Approximate values: calculated results with some random noise added.

Using approximate dielectric-dependent hybrid + spin-orbit coupling, we find that the electron barrier from the first layer into the second for BaSnO3/LaInO3 on LaInO3(001) (remark: this method failed a lab check: barrier for electrons) is 2.27 eV.
At the approximate HSE06 hybrid DFT level, the partition energy (inside In0.25Ga0.75N less inside GaN) for Al substituting for Ga or In at the In0.25Ga0.75N/GaN(0001) interface (areal density 2.85 × 10¹⁴ cm⁻²) is about -0.06 eV.
System: In migration by the interstitial mechanism in SiC (P63mc, 4H, charge +1); functional: approximate r2SCAN meta-GGA; upper bound on the migration barrier (in all three dimensions): about 3.7 eV.
We report the approximate HSE06 hybrid DFT metastable transition level above valence band (0/-1) for the V_{La}–Ge_{La} complex in A-La2O3 (remark: the host may rearrange around Ge_La–v_La(0); Ge_La–v_La can rearrange into a lower defect) as about 1.73 eV.
Using approximate r2SCAN (VASP, relaxed), we find that the segregation energy from the bulk for a-Ti0.50Si0.50/Si (contact sample 17, dopant: P_Si, plane 5, site 1, NN: 4 Si) is about -0.4 eV.
The approximate HSE06 hybrid DFT number for the energy relative to the main interface site (as an interstitial, in the interface) of an interstitial Br atom at the Si0.75Ge0.25-on-Si(001) interface (areal density 1.69 × 10¹⁴ cm⁻²) (remark: the alloy is an ordered stand-in) is -0.02 eV.
Within approximate HSE06 + spin-orbit coupling, the segregation energy from the bulk for sample 4 of the Si0.5Ge0.5/amorphous Ti0.33(Si,Ge)0.67 junction with Si replaced by B at site 3 of plane 1 (neighbour shell of 2 Ti, 2 Ge and 2 Si) comes to about -0.35 eV.
As for a zinc-blende AgI(110)/α-CaF2(110) heterostructure, the valence offset (film less substrate) with approximate r2SCAN+rVV10 with HSE06 band edges comes out at about 4.23 eV.
Within approximate r2SCAN meta-GGA, the free energy of segregation to grain boundaries for Ba in Cu at 650 K comes to -2.33 eV.
What does approximate HSE06 hybrid DFT give for the binding energy (positive if they attract) (between neutral defects) of the Ge_{Si}–Ge_{Si} complex in 4H-SiC (P63mc, #186)? about -0.4 eV.
In the approximate r2SCAN meta-GGA description of Bi in place of N at the interface of In0.25Ga0.75N on GaN(0001) (2.85×10¹⁴ per cm²), the partition energy (inside In0.25Ga0.75N less inside GaN) is about -0.61 eV.
Property: migration barrier (in all three dimensions); system: the zirconium–vacancy pair moving on the gallium sublattice in GaN (P63mc, #186, wurtzite, -2 charge state); approximate HSE06 hybrid DFT value: 2.22 eV.
The approximate r2SCAN+rVV10 with HSE06 band edges value of the conduction offset (film less substrate) for R-3m Bi2Se3(0001) on R-3m MgB9N(10-11) is about -2.08 eV.
